hafnium molybdate [C2/c, monoclinic] was studied in ML-r²SCAN, where its electronic polarisability equals 17.7 Å³ per formula unit. Within ML-HSE06, MgTe₂Zn [Pmn2₁, orthorhombic] is found to have an electronic polarisability of 18.5 Å³ per formula unit. BaHf₄O₂₄P₆ [R3̄, rhombohedral] was studied in ML-r²SCAN, where its electronic polarisability equals 45.9 Å³ per formula unit. Within ML-HSE06, Sr2BiGdO6 [R-3] is found to have an electronic polarisability of 18.1 Å³ per formula unit. Sr2TiOF6 [Cc] was studied in ML-r²SCAN, where its electronic polarisability equals 12.0 Å³ per formula unit. Ba2CuF7 [C2/c] was studied in ML-r²SCAN, where its electronic polarisability equals 14.0 Å³ per formula unit. Within ML-HSE06, Al₂CaCl₈ [P2/c, monoclinic] is found to have an electronic polarisability of 23.8 Å³ per formula unit. Within ML-r²SCAN, HgAl2Te4 [C2] is found to have an electronic polarisability of 38.9 Å³ per formula unit. Within ML-r²SCAN and r²SCAN+rVV10, C₁₀H₁₂Pr₂O₁₄ [P1̄, triclinic] is found to have an electronic polarisability of 20.1 Å³ per formula unit. Within ML-r²SCAN and r²SCAN+rVV10, AgCaLaSe₃ [Pnma, orthorhombic] is found to have an electronic polarisability of 24.3 Å³ per formula unit. Er₃GaPdS₇ [P6₃, hexagonal] was studied in ML-HSE06, where its electronic polarisability equals 39.6 Å³ per formula unit. Within ML-HSE06, mullite-type Bi₂Ga₄O₉ is found to have an electronic polarisability of 23.9 Å³ per formula unit. Within ML-HSE06, CoCrO4 [P2/c] is found to have an electronic polarisability of 9.4 Å³ per formula unit. tripotassium hexafluorocuprate [Ia3̄, cubic] was studied in ML-r²SCAN, where its electronic polarisability equals 11.9 Å³ per formula unit. Within ML-HSE06, Li₄O₆OsSn [C2, monoclinic] is found to have an electronic polarisability of 14.5 Å³ per formula unit. AgS₁₀Sc₅Si [Cm, monoclinic] was studied in ML-r²SCAN, where its electronic polarisability equals 55.1 Å³ per formula unit. CaGe₄O₈ [P1̄, triclinic] was studied in ML-r²SCAN+U and HSE06, where its electronic polarisability equals 18.5 Å³ per formula unit. Within ML-HSE06, Hf₂O₆PbSn [Cmcm, orthorhombic] is found to have an electronic polarisability of 20.2 Å³ per formula unit. I₉InIr₂ [P3̄c1, trigonal] was studied in ML-r²SCAN and r²SCAN+rVV10, where its electronic polarisability equals 71 Å³ per formula unit. Within ML-HSE06, CuS₃ScZn [R3m, rhombohedral] is found to have an electronic polarisability of 17.3 Å³ per formula unit. Within ML-HSE06, F₂ORu [Immm, orthorhombic] is found to have an electronic polarisability of 9.7 Å³ per formula unit. copper diarsenate [C2/c, monoclinic] was studied in ML-HSE06, where its electronic polarisability equals 14.2 Å³ per formula unit. Within ML-r²SCAN and r²SCAN+rVV10, Ag₂InSe₄Y [I4̄, tetragonal] is found to have an electronic polarisability of 35.7 Å³ per formula unit. Within ML-r²SCAN, Bi2V4O13 [C2/c] is found to have an electronic polarisability of 38.8 Å³ per formula unit. MgTa2O6 [Pnma] was studied in ML-HSE06, where its electronic polarisability equals 12.7 Å³ per formula unit. Within ML-HSE06, KNSn [P6₃mc, hexagonal] is found to have an electronic polarisability of 9.1 Å³ per formula unit. As₁₁In₃MgO₂₃ [P2₁, monoclinic] was studied in ML-HSE06, where its electronic polarisability equals 55.3 Å³ per formula unit. BBaFMgO₃ [P6̄, hexagonal] was studied in ML-HSE06, where its electronic polarisability equals 7.6 Å³ per formula unit. Al₂C₂O₈Sr [Pnma, orthorhombic] was studied in ML-HSE06, where its electronic polarisability equals 12.1 Å³ per formula unit. PtP2S6 [C2] was studied in ML-HSE06, where its electronic polarisability equals 32.3 Å³ per formula unit. NiO₁₃Si₆ [P1̄, triclinic] was studied in ML-r²SCAN+U and HSE06, where its electronic polarisability equals 19.7 Å³ per formula unit.